Note: every value here is a machine-learned estimate of the named method's result; none was calculated or measured. Some random noise has been added.

The interfacial segregation energy that ML-DFT-r2SCAN assigns to interstitial Hf located at the Si(111)/Pd boundary (remark: an idealized interface) is about -2.0 eV.
The film-substrate work of separation (including relaxation, with the impurity remaining on the surface where it is more stable) that ML-r2SCAN+rVV10 assigns to B-terminated HfB2(0001) coated with Al(111), with an amount of F equivalent to 0.89 ML at the boundary (remark: this method has passed no lab check, and failed one on pairs that react) is 2.45 J m-2.
Q: What is the ML-DFT-r2SCAN segregation energy (dopant energy at the best interface site minus that inside the semiconductor) for an interstitial B atom at the boundary between SiGe(110) and a film of TaB2 (AlB2 type) (remark: an idealized interface)? A: about -3.3 eV.
[ML-DFT-HSE06] The E_bind for neutral defects (positive if bound) for a Re dopant on a Mo site complexed with the C interstitial in molybdenite (molybdenum disulfide) (P63/mmc, hexagonal) is about 1.2 eV.
We report the ML-DFT-HSE06 binding energy of the complex (positive = bound) for neutral pair from neutral constituents for Cl on O's site next to interstitial Nb in cubic Y2O3 (Ia-3) as -0.2 eV.
System: MgF2(110) covered first with F at a coverage of 3/4 ML and then with In(101) (remark: not checked against measurements); functional: ML-DFT-r2SCAN; interfacial work of separation: 0.8 J m-2.
The ML-DFT-HSE06 number for the incremental interstitial binding energy of diamond cubic Si (Fd-3m) containing a single Ni interstitial attached to the N2V cluster (remark: all defects neutral) is about 2.11 eV.
Estimated E_bind for neutral defects (positive if bound) for Si on O's site next to interstitial Cl in bixbyite In2O3 (Ia-3) (ML-DFT-HSE06): 3.9 eV.
The binding energy (positive if they attract) (between neutral defects) for the Br-W pair (Br_O–W_La) in hexagonal La2O3 (No. 164), according to ML-DFT-HSE06, is about 0.47 eV.
With exchange and correlation described by ML-r2SCAN+rVV10, the work of separation (relaxed, with the impurity staying on whichever surface gives the lower energy) for an interface holding O at 0.27 monolayer coverage between Ag(111) and N-terminated Ta2N(11-21) (remark: this method has passed no lab check, and failed one on pairs that react) is about 1.2 J m-2.
